Machine-learning estimates for real and hypothetical materials (not calculations):

ML-r²SCAN gives the neutral Co vacancy (VCo) in Al5Co6Si (space group Cmmm, orthorhombic) (Co-rich chemical potentials) a formation enthalpy of 1.1 eV.
ML-HSE predicts that the Cd vacancy (VCd) in BeCd2O3 (space group Pmc2_1, orthorhombic) (remark: further charges may be stable) has a (1-/0) thermodynamic transition level above the valence band edge of 1.0 eV.
ML-r²SCAN predicts that Rh3Ga on amorphous ZrO2 (remark: a learned potential made the glass) has an unrelaxed work of separation of 1.5 J m-2.
ML-r²SCAN gives Tl2SbCl6 (space group I41/amd) an ion-clamped dielectric constant (r²SCAN) of 4.5.
ML-r²SCAN predicts that Ga in Co at 850 K has a ΔG_seg (bulk → GB) of -0.2 eV.
ML-RPBE gives a (1 3 1) slab of Mg3LaBa (space group Cmcm, orthorhombic) a ΔE_H (RPBE) of -0.6 eV.
ML-r²SCAN predicts that the (211) surface of Ag3Sn2 (space group Pbcm) has a γ_surf of 0.6 J m-2.
ML-r²SCAN predicts that ZnAu5Y6 (space group Cmmm, orthorhombic) has a resistivity ρ at 300 K of 41 uOhm cm.